1. P42/nmc ZrO2(001) on Cmce Bi2TeO6(010): ML-r2SCAN+rVV10 with HSE06 band edges valence band offset of the film with respect to the substrate -0.7 eV
2. calcium molybdate (101) (I4_1/a) with a magnesium germanium phosphide (110) (I-42d) overlayer: ML-r2SCAN+rVV10 with HSE06 band edges valence band offset of the film with respect to the substrate 3.2 eV
3. I4/mcm KN3(001) on Cmcm SnSe(010): ML-r2SCAN+rVV10 with HSE06 band edges valence band offset of the film with respect to the substrate -2.4 eV
4. chromium(III) chloride (0001) (R-3) with a cadmium selenide (110) (F-43m) overlayer: ML-r2SCAN+rVV10 with HSE06 band edges valence band offset of the film with respect to the substrate 2.2 eV
5. aluminum fluoride (01-12) (R-3c) with a boron arsenide (110) (F-43m) overlayer: ML-r2SCAN+rVV10 with HSE06 band edges valence band offset of the film with respect to the substrate 6.9 eV
6. KGa3(112) (I-4m2) with a LaAsTe(001) (Pnma) overlayer: ML-r2SCAN+rVV10 with HSE06 band edges valence band offset of the film with respect to the substrate -0.3 eV
7. P63/mmc MoSe2(0001) on I-42d CdGeAs2(100): ML-r2SCAN+rVV10 with HSE06 band edges valence band offset of the film with respect to the substrate -0.6 eV
8. Rb2CaH4(001) (I4/mmm) with a phosphorus(010) (Cmce) overlayer: ML-r2SCAN+rVV10 with HSE06 band edges valence band offset of the film with respect to the substrate 0.7 eV
9. F-43m CdSe(110) on R-3c CaCO3(21-34): ML-r2SCAN+rVV10 with HSE06 band edges valence band offset of the film with respect to the substrate 2.0 eV
10. calcium metaniobate (100) (Pbcn) with a Li2PdO2(011) (Immm) overlayer: ML-r2SCAN+rVV10 with HSE06 band edges valence band offset of the film with respect to the substrate 1.9 eV
11. germanium(110) (Fd-3m) with a BaZrN2(001) (P4/nmm) overlayer: ML-r2SCAN+rVV10 with HSE06 band edges valence band offset of the film with respect to the substrate -0.5 eV
12. KPrTe2(0001) (R-3m) with a cesium azide (112) (I4/mcm) overlayer: ML-r2SCAN+rVV10 with HSE06 band edges (remark: 4f levels left out) valence band offset of the film with respect to the substrate -2.2 eV
13. RbTbS2(10-14) (R-3m) with a lithium sulfide (110) (Fm-3m) overlayer: ML-r2SCAN+rVV10 with HSE06 band edges (remark: 4f levels left out) valence band offset of the film with respect to the substrate -0.2 eV
14. alumina(0001) (R-3c) with a gadolinium tantalate (001) (P2/c) overlayer: ML-r2SCAN+rVV10 with HSE06 band edges (remark: 4f levels left out) valence band offset of the film with respect to the substrate -0.7 eV
15. copper indium telluride (110) (I-42d) with an arsenic triselenide (010) (P2_1/c) overlayer: ML-r2SCAN+rVV10 with HSE06 band edges valence band offset of the film with respect to the substrate -1.0 eV
16. SiGe(110) (F-43m) with a germanium monosulfide (001) (Pnma) overlayer: ML-r2SCAN+rVV10 with HSE06 band edges valence band offset of the film with respect to the substrate -0.6 eV
17. Pnma SrGd2O4(100) on Pnma BiF3(101): ML-r2SCAN+rVV10 with HSE06 band edges (remark: 4f levels left out) valence band offset of the film with respect to the substrate 2.1 eV
18. germanium(111) (Fd-3m) with a beryllium carbide (111) (Fm-3m) overlayer: ML-r2SCAN+rVV10 with HSE06 band edges valence band offset of the film with respect to the substrate -0.6 eV
19. cobalt(II,III) oxide (100) (Fd-3m) with a copper zinc germanium sulfide (001) (I-42m) overlayer: ML-r2SCAN+rVV10 with HSE06 band edges valence band offset of the film with respect to the substrate 1.1 eV
20. magnesium heptaboride (001) (Imma) with a RbLaO2(10-14) (R-3m) overlayer: ML-r2SCAN+rVV10 with HSE06 band edges valence band offset of the film with respect to the substrate -2.3 eV
21. Ia-3 Pr2O3(100) on F-43m SiGe(110): ML-r2SCAN+rVV10 with HSE06 band edges (remark: 4f levels left out) valence band offset of the film with respect to the substrate -3.0 eV
22. aluminum sulfide (10-10) (P6_1) with a SrZrN2(10-14) (R-3m) overlayer: ML-r2SCAN+rVV10 with HSE06 band edges valence band offset of the film with respect to the substrate 1.0 eV
23. dicopper tin trisulfide (010) (Cc) with a cadmium selenide (110) (F-43m) overlayer: ML-r2SCAN+rVV10 with HSE06 band edges valence band offset of the film with respect to the substrate -0.7 eV
24. Na3AgO2(110) (Ibam) with a CZTS(100) (I-4) overlayer: ML-r2SCAN+rVV10 with HSE06 band edges valence band offset of the film with respect to the substrate -0.2 eV
25. barium calcium tungstate (112) (I4/m) with a lanthanum zirconate (110) (Fd-3m) overlayer: ML-r2SCAN+rVV10 with HSE06 band edges valence band offset of the film with respect to the substrate 0.2 eV
26. silicon triboride (010) (Imma) with a thorium oxysulfide (001) (P4/nmm) overlayer: ML-r2SCAN+rVV10 with HSE06 band edges valence band offset of the film with respect to the substrate -0.8 eV
27. cadmium selenide (10-10) (P6_3mc) with a magnesium sulfide (100) (Fm-3m) overlayer, lattice match 4: ML-r2SCAN+rVV10 with HSE06 band edges valence band offset of the film with respect to the substrate -0.5 eV
28. bismuth vanadate (010) (C2/c) with a Sb2TeSe2(0001) (R3m) overlayer: ML-r2SCAN+rVV10 with HSE06 band edges valence band offset of the film with respect to the substrate 2.5 eV
29. Pbca HfO2(001) on P4/nmm WO3(001): ML-r2SCAN+rVV10 with HSE06 band edges valence band offset of the film with respect to the substrate 0.2 eV
30. hafnium oxide (100) (Pca2_1) with a SiGe(110) (F-43m) overlayer: ML-r2SCAN+rVV10 with HSE06 band edges valence band offset of the film with respect to the substrate 4.5 eV
31. Cmc21 SrBi2Ta2O9(100) on Fm-3m KF(100), fit 2: ML-r2SCAN+rVV10 with HSE06 band edges valence band offset of the film with respect to the substrate 1.9 eV
32. Sr3P2O8(01-12) (R-3m) with an yttrium orthoferrite (100) (Pnma) overlayer, lattice match 2: ML-r2SCAN+rVV10 with HSE06 band edges valence band offset of the film with respect to the substrate 1.0 eV